Machine-learning estimates, not calculations

With ML-estimated HSE06 hybrid DFT, we obtain for interstitial copper diffusion in yttrium fluoride (Pnma) (orthorhombic, q = +1) a migration barrier of 1.14 eV.
With surrogate r2SCAN meta-GGA, we obtain for the tungsten–vacancy pair moving on the aluminum sublattice in alumina (R-3c) (corundum, q = -2) a migration barrier of 3.05 eV.
Calculations on interstitial platinum diffusion in IGZO (P2/m) (ordered crystalline, q = +4) with ML-HSE06 hybrid DFT yield a migration barrier of 1.93 eV.
Calculations on Sn migration by the interstitial mechanism in ZnTe (F-43m) (zinc-blende, charge 0) with ML-estimated HSE06 hybrid DFT yield a migration barrier of 0.74 eV.